## amorphous HfLaWOx (Hf:La:W = 40:38:22)
ML-r2SCAN+rVV10 results
remark: a learned potential made the glass
density: 7.4 g/cm³

## amorphous yttrium lanthanum oxide (Y₀.₇₄La₀.₂₆O₁.₅)
ML-r2SCAN+rVV10 results
remark: a learned potential made the glass
density: 5.4 g/cm³

## amorphous Ag16Si5Se79
ML-r2SCAN+rVV10 results
remark: a learned potential made the glass
density: 5.1 g/cm³

## amorphous Ge40Fe5Si55
ML-r2SCAN+rVV10 results
remark: a learned potential made the glass
density: 4.3 g/cm³

## amorphous Ga–Sb–Te (15 at.% Ga, 52 at.% Sb and 33 at.% Te)
ML-r2SCAN+rVV10 results
remark: a learned potential made the glass
density: 5.9 g/cm³

## amorphous Ga–In–Se (37 at.% Ga, 36 at.% In and 27 at.% Se)
ML-r2SCAN+rVV10 results
remark: a learned potential made the glass
density: 5.8 g/cm³

## amorphous SiHfPOx (Si:Hf:P = 73:14:13)
ML-r2SCAN+rVV10 results
remark: a learned potential made the glass
density: 3.0 g/cm³

## amorphous Ge43As22Se32Te3
ML-r2SCAN+rVV10 results
remark: a learned potential made the glass
density: 4.9 g/cm³

## amorphous HfMgGaOx (Hf:Mg:Ga = 49:32:19)
ML-r2SCAN+rVV10 results
remark: a learned potential made the glass
density: 7.2 g/cm³

## amorphous Sn52In24Ga14Zn10 oxide
ML-r2SCAN+rVV10 results
remark: a learned potential made the glass
density: 6.5 g/cm³

## amorphous InAlGeSiOx (In:Al:Ge:Si = 41:27:20:12)
ML-r2SCAN+rVV10 results
remark: a learned potential made the glass
density: 4.9 g/cm³

## amorphous La–Sb–Te–S (18 at.% La, 47 at.% Sb, 22 at.% Te and 13 at.% S)
ML-r2SCAN+rVV10 results
remark: a learned potential made the glass
density: 5.8 g/cm³

## amorphous Hf50Al43Ta7 oxide
ML-r2SCAN+rVV10 results
remark: a learned potential made the glass
density: 7.2 g/cm³

## amorphous SiGePOx (Si:Ge:P = 75:18:7)
ML-r2SCAN+rVV10 results
remark: a learned potential made the glass
density: 2.5 g/cm³

## amorphous Si69Ca22P9 oxide
ML-r2SCAN+rVV10 results
remark: a learned potential made the glass
density: 2.5 g/cm³

## amorphous Ge–Te–Se (4 at.% Ge, 80 at.% Te and 16 at.% Se)
ML-r2SCAN+rVV10 results
remark: a learned potential made the glass
density: 5.5 g/cm³

## amorphous Ge24As7S46Te23
ML-r2SCAN+rVV10 results
remark: a learned potential made the glass
density: 3.7 g/cm³

## amorphous Al63Ti31Si6 oxide
ML-r2SCAN+rVV10 results
remark: a learned potential made the glass
density: 3.4 g/cm³

## amorphous Co68B19Sc13
ML-r2SCAN results
remark: a learned potential made the glass
density: 7.2 g/cm³

## amorphous PbBaBiOx (Pb:Ba:Bi = 69:20:11)
ML-r2SCAN+rVV10 results
remark: a learned potential made the glass
density: 7.5 g/cm³

## amorphous Mg21Te65Se14
ML-r2SCAN+rVV10 results
remark: a learned potential made the glass
density: 5.1 g/cm³

## amorphous Pb58Si36Al6 oxide
ML-r2SCAN+rVV10 results
remark: a learned potential made the glass
density: 6.3 g/cm³

## amorphous Hf-Si-O (cation ratio Hf:Si = 79:21)
ML-r2SCAN+rVV10 results
remark: a learned potential made the glass
density: 7.9 g/cm³

## amorphous Si67Li26Al7 oxide
ML-r2SCAN+rVV10 results
remark: a learned potential made the glass
density: 2.3 g/cm³

## amorphous Zr65Cu35 oxide
ML-r2SCAN+rVV10 results
remark: a learned potential made the glass
density: 5.6 g/cm³

## amorphous Y-Si-O-N (cation ratio Y:Si = 51:49, N/(N+O) = 0.48)
ML-r2SCAN+rVV10 results
remark: a learned potential made the glass
density: 4.2 g/cm³

## amorphous Ir70Si30
ML-r2SCAN results
remark: a learned potential made the glass
density: 14.9 g/cm³

## amorphous TiAlSiOx (Ti:Al:Si = 44:30:26)
ML-r2SCAN+rVV10 results
remark: a learned potential made the glass
density: 3.2 g/cm³

## amorphous Ge–Sb–Se (17 at.% Ge, 23 at.% Sb and 60 at.% Se)
ML-r2SCAN+rVV10 results
remark: a learned potential made the glass
density: 4.8 g/cm³

## amorphous Sc-Al-O (cation ratio Sc:Al = 85:15)
ML-r2SCAN+rVV10 results
remark: a learned potential made the glass
density: 3.7 g/cm³

## amorphous AlHfNaOx (Al:Hf:Na = 67:19:14)
ML-r2SCAN+rVV10 results
remark: a learned potential made the glass
density: 4.5 g/cm³

## amorphous ZrTaTiOx (Zr:Ta:Ti = 57:23:20)
ML-r2SCAN+rVV10 results
remark: a learned potential made the glass
density: 5.9 g/cm³